According to ML-r²SCAN+rVV10, non-crystalline Zr37.5Y1.2O30.7N30.7 (remark: a learned potential made the glass) has an E-modulus of 150 GPa.
At the ML-r²SCAN with HSE06 band edges level, O on N's site in CaSiN2 (space group Pbca) (in the growth that favours it most) (remark: further charges may be stable) shows a defect formation energy at mid-gap of 0.66 eV.
According to ML-DFT-r2SCAN, a neutral V_Rh center in Ca2Cu2Rh15 (space group R-3m) (Rh-rich regime) has an E_f of 0.89 eV.
According to ML-DFT-r2SCAN, a neutral V_O center in CaLu5Sc5SiO18 (space group Cm) (O-rich regime) has an E_f of 6.50 eV.
At the ML-DFT-r2SCAN level, a (10-1) slab of thorutite (thorium titanate) shows an ionisation energy of 6.99 eV.
At the ML-DFT-r2SCAN level, V3Sb in contact with AlGaN2(0001) shows an areal energy density of the interface of 0.92 J m-2.
At the ML-DFT-r2SCAN level, an AuRe/amorphous ZrO2 gate stack (remark: a learned potential made the glass) shows an unrelaxed Wad of 0.62 J m-2.
According to ML-HSE06 with spin–orbit coupling, Hg0.6875Zn0.3125Se/Al0.0625Ga0.9375As0.5Sb0.5 on InP(001) (remark: this method failed a lab check) has a valence-band edge of the first layer above that of the second layer of -0.57 eV.